Values estimated by a neural network for known or invented materials (not simulated directly):

Zn$_3$CdLi$_2$B$_2$S$_8$ (space group P-4), temperature: 300 by ML-r2SCAN+rVV10 → mean lattice thermal conductivity with one isotope of each element at 300 K by the Boltzmann equation in r2SCAN 7.4 W/(m K)
Mn$_2$AsAt$_6$ (space group P4$_2$/mnm), T/K = 300 by ML-r2SCAN+U → isotopically pure lattice thermal conductivity 0.70 W/(m K)
Al$_{10}$Ca$_6$Sr$_4$Ba$_5$N$_{20}$ (space group P-1), T/K = 300 by ML-r2SCAN meta-GGA → isotopically pure lattice thermal conductivity 3.02 W/(m K)
triclinic K3RbSr8N4Cl8 (space group P-1, #2), at 300 K by ML-r2SCAN+rVV10 → isotopically pure lattice thermal conductivity 1.11 W/(m K)
TiBe$_2$O$_4$ (space group C2/c) by ML-r2SCAN meta-GGA → mean lattice thermal conductivity with one isotope of each element at 300 K by the Boltzmann equation in r2SCAN 19.2 W/(m K)
TaTiCoO$_6$ (space group P4$_2$nm), T/K = 300 by ML-r2SCAN+U → isotopically pure lattice thermal conductivity 9.3 W/(m K)
In2SnTeO8 (space group Cmmm), at 300 K by ML-r2SCAN meta-GGA → isotopically pure lattice thermal conductivity 21.8 W/(m K)
LuBaHO$_2$ (space group P1), temperature: 300 by ML-r2SCAN meta-GGA → mean lattice thermal conductivity with one isotope of each element at 300 K by the Boltzmann equation in r2SCAN 3.6 W/(m K)
NpCeSr$_2$P$_4$ (space group P2/m), T/K = 300 by ML-r2SCAN meta-GGA → isotopically pure lattice thermal conductivity 8.0 W/(m K)
Rb$_4$C$_6$Sb$_{11}$ (space group F23), temperature: 300 by ML-r2SCAN meta-GGA → mean lattice thermal conductivity with one isotope of each element at 300 K by the Boltzmann equation in r2SCAN 0.45 W/(m K)
Mo$_6$Hf$_2$S$_{22}$O$_3$ (space group Pm), T/K = 300 by ML-r2SCAN+rVV10 → isotopically pure lattice thermal conductivity 7.6 W/(m K)
Ta$_2$PbTlO$_5$F$_3$ (space group P2$_1$/c), temperature: 300 by ML-r2SCAN meta-GGA → mean lattice thermal conductivity with one isotope of each element at 300 K by the Boltzmann equation in r2SCAN 0.83 W/(m K)
ordered Ge$_{0.0625}$Sn$_{0.9375}$C (space group I-43m), temperature: 300 by ML-r2SCAN meta-GGA → mean lattice thermal conductivity with one isotope of each element at 300 K by the Boltzmann equation in r2SCAN 77 W/(m K)
Ba2CdZrS5 (space group Cmc21), at 300 K by ML-r2SCAN+rVV10 → isotopically pure lattice thermal conductivity 1.44 W/(m K)
AuNaS (space group Fddd), T/K = 300 by ML-r2SCAN meta-GGA → isotopically pure lattice thermal conductivity 1.19 W/(m K)
pentasodium aluminate (Na$_5$AlO$_4$) (space group C2/m), T/K = 300 by ML-r2SCAN meta-GGA → isotopically pure lattice thermal conductivity 3.4 W/(m K)